Surrogate-model predictions

Formula, Case, Functional, Remark, 0/-2 ionization level above the VBM [eV]
monoclinic HfO2, nearest-neighbor pair of a N atom at an interstitial site and substitutional B on the Hf sublattice, ML-HSE06, shallow levels aren't counted, 3.07